About these data: all values are estimated by a machine-learned model of the named method and are neither calculated nor measured. Some random noise has been added.

For the segregation energy (dopant energy at the best interface site minus that inside the semiconductor) of one Pd atom in an interstitial position placed at the amorphous La0.8Si0.2O1.6-on-Si(001) interface (remark: an idealized interface; a learned potential made the glass), ML-predicted r2SCAN yields 0.09 eV.
The ML-predicted r2SCAN+rVV10 number for the relaxed film-substrate work of separation of the In(101)/anti-anatase-type Mo2N(100) stack with C at a dose of 4.5e14 cm^-2 between the layers (remark: this method has passed no lab check, and failed one on pairs that react) is 0.9 J/m2.
Using ML-predicted r2SCAN, we find that the energy of segregation (dopant at the optimal interface site minus dopant in the semiconductor) for an interstitial Sc atom at the interface of Mg on SiGe(001) (remark: an idealized interface) is about -1.9 eV.
Using ML-predicted HSE06, we find that the defect-pair binding energy (all species neutral, positive for attraction) for the Ga vacancy and W substituting for Ga on neighbouring sites in wurtzite GaN is 2.3 eV.
For the binding energy (separated minus paired, all defects neutral) for P at a site normally held by O and one Ge atom in place of a host Al atom side by side in LaAlO3, the ML-predicted HSE06 value is about 3.7 eV.
According to ML-predicted HSE06, the binding energy (separated minus paired, all defects neutral) for a complex of Al on the Ge sublattice and an interstitial S atom at nearest-neighbour separation in SiGe, ordered as zinc blende (the real alloy is random) equals 0.70 eV.
